# A fitted model's guesses for known or invented materials

Q: What does ML-r2SCAN+rVV10 give for Ti<sub>0.56</sub>La<sub>0.28</sub>Ge<sub>0.16</sub>O<sub>1.86</sub> glass (remark: a learned potential made the glass)?
A: The Young modulus is 98 GPa.

Q: What does ML-r²SCAN give for Ni<sub>0.56</sub>Al<sub>0.15</sub>B<sub>0.11</sub>N<sub>0.18</sub> glass (remark: a learned potential made the glass; the modulus is about 15% above a fully relaxed glass's)?
A: The Young modulus is 137 GPa.

Task: estimate the ML-r2SCAN+rVV10 result for Hf<sub>0.62</sub>Nb<sub>0.23</sub>Si<sub>0.15</sub>O<sub>2.115</sub> glass (remark: a learned potential made the glass).
Answer: Young modulus 114 GPa

Task: estimate the ML-r2SCAN+rVV10 result for Al<sub>0.47</sub>Zr<sub>0.24</sub>Ge<sub>0.2</sub>Sc<sub>0.09</sub>O<sub>1.72</sub> glass (remark: a learned potential made the glass).
Answer: Young modulus 129 GPa